Compound & Symmetry & System & Functional & Remark & Result \\
\hline
In19Ge34Se47 glass (at.%) & - & - & ML-r2SCAN+rVV10 & a learned potential made the glass & volumetric mass density 5.24 g/cm^3 \\
amorphous Si45La37Au18 oxynitride with 31% N & - & - & an ML model of a learned potential & - & volumetric mass density 4.96 g/cm^3 \\
P63/mmc MoS2(0001) on P-4m2 InGaSb2(100) [zincblende (110)] & - & - & ML-r2SCAN+rVV10 & this method failed a lab check & work of interfacial separation 0.23 J/m2 \\
monoclinic Ga4 O7 Ra1 & C2/c, monoclinic & interstitial Ra (Ra_i) diffusion, ion charge: 2, path: the easiest & ML-r2SCAN on a learned potential's paths & - & migration energy 0.64 eV \\